Estimated by a model fitted to DFT

Calculations on Pm-3m ScPt(111) on P6/mmm CoSn(20-21) with ML-predicted r²SCAN+rVV10 yield a W_sep of 2.57 J m⁻².

Calculations on Co(0001) deposited on MoSi₂(110) with ML-predicted r²SCAN+rVV10 (remark: this method has passed no lab check, and failed one on pairs that react) yield a W_sep of 4.08 J m⁻².

With ML-predicted r²SCAN+rVV10, we obtain for Pnma FeB(001) on P63/mmc Sr(10-11) a W_sep of 1.78 J m⁻².

Calculations on trigonal SnS₂(0001)/SiC(110) [F-43m] with ML-predicted r²SCAN+rVV10 yield a W_sep of 0.85 J m⁻².